Estimates, from a fitted model

Columns: ML-estimated Debye temperature [K]; ML-estimated volume per atom V₀ [Å³]; ML-estimated heat of formation [eV per atom]; ML-estimated bulk modulus B [GPa]; ML-estimated heat conductivity [W/(m K)]
intermetallic LuAg₀.₆Pt₀.₄Cu₄ 270, 14.5, -0.29, 129, 34.2
intermetallic Co₂SmZn 270, 16.8, -0.25, 91, 9.6
NaBi2 120, 31, -0.24, 32.7, 22.8
Eu₂Co₄SiGe₅ 330, 16.7, -0.51, 102, 8.7
YV2Si20 590, 16.6, -0.15, 112, 7.3
cesium copper antimonide (Cs₅CuSb₂) 110, 43, -0.47, 14.6, 0.50
Hf0.83Ta0.17 190, 22, -0.03, 108, 18.6
SrSbIr 220, 24, -0.71, 91, 7.8